Machine-learning estimates, not calculations

compound	functional	remark	work of separation [J m-2]
Fm$\bar{3}$m ZrO$_2$(111) covered by P2$_1$2$_1$2$_1$ Ag$_2$SiO$_3$(001)	ML-predicted r²SCAN+rVV10	-	0.62
I4mm BaSrTi$_2$O$_6$(100) [perovskite (110)] covered by Cmcm CaAg(001)	ML-predicted r²SCAN+rVV10	this method failed a lab check: work of separation	1.63
Fm$\bar{3}$m CdF$_2$(110) covered by Pm$\bar{3}$m LuMg(100)	ML-predicted r²SCAN+rVV10	this method failed a lab check: work of separation	3.88
Sc-terminated ScB$_2$(0001)–Re(0001) interface	ML-predicted r²SCAN+rVV10	this method has passed no lab check, and failed one on pairs that react	4.11
Fm$\bar{3}$m BaTe(100) covered by Fm$\bar{3}$m NaI(100)	ML-predicted r²SCAN+rVV10	-	0.23
R$\bar{3}$c Ga$_2$O$_3$(01$\bar{1}$2) covered by Pnma GdAlO$_3$(100)	ML-predicted r²SCAN+rVV10	-	1.75
P$\bar{3}$m1 Ti$_2$O(01$\bar{1}$1) covered by C2/m TaSb$_2$(20$\bar{1}$)	ML-predicted r²SCAN+rVV10	-	2.32
Fd-3m LaPt2(110) on I-42d CuGaSe2(110)	ML-predicted r²SCAN+rVV10	this method failed a lab check: work of separation	1.94
Li(110) on BaSO4(100) (baryte structure)	ML-predicted r²SCAN+rVV10	this method failed a lab check: a work of adhesion's change between two substrates	0.96
Fd$\bar{3}$m La$_2$Zr$_2$O$_7$(110) covered by P4/mmm MnIr(110)	ML-predicted r²SCAN+rVV10	this method failed a lab check: work of separation	1.23
Fd$\bar{3}$m HfMo$_2$(110) covered by Pm$\bar{3}$m VIr$_3$(110)	ML-predicted r²SCAN+rVV10	-	6.41
Im-3m K(100) on P63/mmc YCuO2(11-22)	ML-predicted r²SCAN+rVV10	this method failed a lab check: work of separation	0.79